Machine-learning estimates for real and hypothetical materials.

We ran ML-RPBE on a (10-13) slab of Sr7ThIn7Pt8Au (space group P-3m1, trigonal) and found that its oxygen adsorption energy calculated with the RPBE functional is -1.44 eV.

We ran ML-r2SCAN meta-GGA on a (111) slab of Ti4Zn2O (space group Fd-3m, cubic) and found that its r²SCAN adsorption energy of H2O is -1.22 eV.

When a (02-21) slab of LuScAs2 (space group R-3m, rhombohedral) is calculated with ML-RPBE, the E_ads of CO (RPBE) is -0.56 eV.

When a (110) slab of Zr2ReZn (space group Fm-3m, cubic) is calculated with ML-RPBE, the chlorine adsorption energy calculated with the RPBE functional is -2.21 eV.